Machine-learning estimates, not calculations

Calculations on the first-neighbour pair formed by the Al_Hf substitutional defect and an extra Cr atom between lattice sites in HfO2 (Pca21) with estimated HSE06 (remark: shallow levels aren't counted) yield a transition level above valence band (-3/-4) of 6.07 eV.